# Properties predicted by machine learning for real and hypothetical materials

According to ML-HSE06+SOC, Zn0.25Mg0.75S0.1875Se0.8125/AlAs0.375Sb0.625 on InP(001) (remark: this method failed a lab check) has a valence band lineup (Zn<sub>0.25</sub>Mg<sub>0.75</sub>S<sub>0.1875</sub>Se<sub>0.8125</sub> measured from AlAs<sub>0.375</sub>Sb<sub>0.625</sub>) of -1.92 eV.
At the ML-r²SCAN+U, with HSE06's ε∞ level, HfIn<sub>2</sub>O<sub>6</sub> (C2/m, #12) shows an ε(0) of 14.8.
At the ML-r²SCAN+rVV10 level, In8Sn4TeSe3 (Cmcm) shows a compression modulus of 39.7 GPa.
According to ML-r²SCAN+rVV10, the NiTe<sub>2</sub>–ML PtSe<sub>2</sub> interface has a rigid work of separation of 0.32 J m-2.
According to ML-r2SCAN, AsFePdRh (F-43m, #216) has a formation energy per atom of -0.15 eV per atom.
At the ML-r2SCAN level, AgZnFeF6 (P-31c) (at 300 K) shows a κ<sub>lat</sub> without phonon-isotope scattering of 1.56 W/m·K.
According to ML-r2SCAN, Mn<sub>9</sub>Os<sub>3</sub>Ru<sub>10</sub>Zn<sub>20</sub> (P1, #1) has an ω<sub>p</sub> of 2.04 eV.
At the ML-RPBE level, the (001) surface of CaLaGe2 (Amm2) shows a DFT-RPBE adsorption energy E<sub>ads</sub> of H of -0.29 eV.
At the ML-r²SCAN+rVV10 with HSE06 band edges level, Pt(111) on a zabuyelite-type Li<sub>2</sub>CO<sub>3</sub>(001) substrate shows a Schottky barrier Φ<sub>n</sub> of 5.04 eV.
At the ML-r²SCAN+rVV10 level, Ca<sub>3</sub>Cl<sub>30</sub>Sr<sub>2</sub>Te<sub>20</sub> (P-1, #2) shows an effective hole mass of 4.1 m_e.
According to ML-r²SCAN on a learned potential's paths, F migration by the interstitial mechanism in LiF2 (I41/amd) (charge: -1, path: the easiest) has an E<sub>mig</sub> of 0.28 eV.
At the ML-r2SCAN level, AlGe<sub>8</sub>La<sub>4</sub>Sn<sub>7</sub>(001) surface (Amm2, #38) shows a work function of 4.52 eV.
According to ML-r2SCAN, IrSi<sub>6</sub>Y<sub>2</sub> (Cmce, #64) has a formation energy per atom of -0.65 eV per atom.
According to ML-r2SCAN, the crystalline Nb<sub>3</sub>W–amorphous HfSiO<sub>4</sub> interface, with 4.5 O/nm² at the interface (remark: a learned potential made the glass; this method failed a lab check) has a WF_eff of 4.29 eV.
At the ML-r²SCAN+rVV10 level, PdS<sub>16</sub>W<sub>7</sub> (P1, #1) shows a shear modulus G of 32.0 GPa.
At the ML-r2SCAN level, SrPH (P-1) shows an effective hole mass of 0.70 m_e.